Surrogate-model predictions

diamond cubic Si (space group Fd-3m), Ag on Si's site next to In on Si's site by ML-predicted HSE06 → E_bind for Ag_Si^× + In_Si′ -> (Ag_Si–In_Si)′ (positive = bound) 0.87 eV
ferroelectric orthorhombic HfO2, pair made of a Te atom occupying an O lattice site and a vacancy on the O sublattice by ML-HSE06 → E_bind for Te_O^× + V_O′′ -> (Te_O–V_O)′′ (positive = bound) 1.25 eV
hexagonal GaN, pair made of a Li atom occupying a Ga lattice site and the N self-interstitial by surrogate HSE06 → E_bind for Li_Ga′′ + N_i^• -> (Li_Ga–N_i)′ (positive = bound) 2.26 eV
wurtzite AlN (space group P6_3mc), pair made of a Sc atom occupying an Al lattice site and an Y atom occupying an Al lattice site by ML-HSE06 → E_bind for Sc_Al^× + Y_Al^× -> (Sc_Al–Y_Al)^× (positive = bound) -0.06 eV